Calculated results with some random noise added

Calculations on W on Hf's site next to a vacancy of O in HfZrO4 in Pc (an ordered alloy) with approximate HSE06 yield a (2−/0) defect level above the top of the valence band of 4.82 eV.
With approximate HSE06, we obtain for the Cu-Hf pair (Cu_i–Hf_Si) in alpha-quartz silicon(IV) oxide in P3_221 a (1+/2+) defect level above the top of the valence band of 1.38 eV.
Calculations on the Sr-F pair (Sr_Zr–F_O) in monoclinic zirconium(IV) oxide in P2_1/c with approximate HSE06 (remark: the host may rearrange around F_O–Sr_Zr(+2); the host may rearrange around F_O–Sr_Zr(+1)) yield a (1+/2+) defect level above the top of the valence band of 0.5 eV.